These calculated values have been blurred a little, so none is exact

The C_O-Sr_Hf pair in polar orthorhombic HfO2 (Pca21) was studied in approximate HSE06, where its binding energy (positive if they attract) (C_O(+3) + Sr_Hf(-2) → C_O–Sr_Hf(+1)) equals 1.78 eV.